{"compound": "Pmmn CuTe(001) on I-4 BAsO4(100)", "method": "ML-r2SCAN+rVV10 with HSE06 band edges", "remark": "this method failed a lab check", "electron injection barrier [eV]": 0.59}
{"compound": "Ti₅Se₄(110) on a PbZrO₃(001) substrate", "method": "ML-r2SCAN+rVV10 with HSE06 band edges", "remark": "this method failed a lab check", "electron injection barrier [eV]": 0.30}